Estimates, from a fitted model

For each compound: ML-estimated shear modulus [GPa]; ML-estimated thermal conductivity [W/(m K)]; ML-estimated bulk modulus [gigapascals]; ML-estimated elastic modulus [gigapascals]; ML-estimated melting point [kelvins]
ZrC<sub>0.705</sub>N<sub>0.235</sub>: 177, 36.9, 230, 423, 3500
As<sub>2</sub>Ni<sub>3</sub>: 47.9, 15.1, 140, 131, 1300
Ir<sub>3</sub>TiO<sub>8</sub>: 99, 29.2, 290, 263, 1800
Tb<sub>2</sub>SrGa<sub>2</sub>O<sub>7</sub>: 77, 2.84, 160, 198, 1900
SrNaF3: 30.0, 2.86, 55, 73, 1300
CrPRh: 87, 5.4, 180, 227, 1700
CsPrO2: 35.2, 1.68, 72, 94, 1900
SrHfP2O8: 46.7, 2.88, 70, 113, 1800